Approximate values from a learned model for materials that may not exist (not simulated directly).

We ran ML-HSE06 with spin–orbit coupling on the GaSb₀.₅₆₂₅As₀.₄₃₇₅/AlAs heterojunction, pseudomorphic on InP(001) (remark: this method failed a lab check) and found that its conduction band offset ΔEc (positive if lower in the first layer) is 0.1 eV.

When the Zr₃Te (100)/AlN (112̄0) contact is calculated with ML-r2SCAN+rVV10 with HSE06 band edges (remark: this method failed a lab check), the ΦBn is 2.4 eV.

We ran ML-r2SCAN on Sc/GaAs (110) and found that its interface energy per unit area is -3.1 J/m^2.

When Al₂GaO₆Y [R3̄, rhombohedral] is calculated with ML-r2SCAN+rVV10, the formation energy from the elements is -3.2 eV per atom.